Predictions of a model fitted to DFT (not first-principles results).

Calculations on the (010) surface of SrLuAgS3 [C2/m] (from the bulk band edges) with ML-r²SCAN+rVV10 yield a VBM depth below vacuum of 4.36 eV.
With ML-HSE06, we obtain for the (20-1) C4H10CuIN2 surface [C2/m, #12] (from the bulk band edges) a VBM depth below vacuum of 5.14 eV.
Calculations on the (010) Cs3 Se4 Sm3 Te2 surface [Cm, #8] (from the bulk band edges) with ML-r²SCAN+rVV10 (remark: 4f levels left out) yield a VBM depth below vacuum of 4.34 eV.
With ML-r²SCAN, we obtain for the (100) Ba4 In1 O8 Sb1 surface [Cmmm, #65] (from the bulk band edges) a VBM depth below vacuum of 4.54 eV.
Calculations on the (100) ordered Cs0.75K0.25S surface [Pmm2, #25] (from the bulk band edges) with ML-r²SCAN+rVV10 yield a VBM depth below vacuum of 3.09 eV.
With ML-r²SCAN+rVV10, we obtain for the (010) surface of NaGa(SeO4)2 [C2/m] (from the bulk band edges) a VBM depth below vacuum of 8.94 eV.
Calculations on the (20-1) surface of Sr4Ti5Ge4O22 [C2/m] (from the bulk band edges) with ML-HSE06 yield a VBM depth below vacuum of 7.92 eV.
Calculations on the (103) Cu2 Li2 O5 S2 Sr3 surface [I4/mmm, #139] (from the bulk band edges) with ML-HSE06 yield a VBM depth below vacuum of 4.82 eV.
Calculations on the (10-14) As3 Ba3 O9 Y1 surface [R-3, #148] (from the bulk band edges) with ML-r²SCAN yield a VBM depth below vacuum of 4.99 eV.
With ML-HSE06, we obtain for the (112) scheelite praseodymium vanadate surface (from the bulk band edges) (remark: 4f levels left out) a VBM depth below vacuum of 8.14 eV.
Calculations on the (100) As2 Ca4 Te1 surface [Fd-3m, #227] (from the bulk band edges) with ML-HSE06 yield a VBM depth below vacuum of 4.60 eV.
Calculations on the (10-11) As3 I1 O6 Pb2 surface [P6/mmm, #191] (from the bulk band edges) with ML-HSE06 yield a VBM depth below vacuum of 6.07 eV.
With ML-r²SCAN, we obtain for the (10-10) Al1 Ca1 F6 Rb1 surface [P321, #150] (from the bulk band edges) a VBM depth below vacuum of 9.02 eV.
Calculations on the (102) As2 O4 Ti1 surface [I-42m, #121] (from the bulk band edges) with ML-HSE06 yield a VBM depth below vacuum of 5.74 eV.
With ML-r²SCAN+rVV10, we obtain for the (041) In1 La3 S6 surface [Cmc21, #36] (from the bulk band edges) a VBM depth below vacuum of 5.96 eV.
With ML-HSE06, we obtain for the (011) Cu1 Ni2 O8 P2 surface [P21/c, #14] (from the bulk band edges) a VBM depth below vacuum of 7.70 eV.